ML estimates for materials that may not exist (not calculations)

formula  theory  remark  work of adhesion W$_{ad}$ for rigid separation [J/m²]
crystalline Ba$_3$MoC$_4$ gate electrode on amorphous ZrO$_2$  ML-r²SCAN  a learned potential made the glass  2.65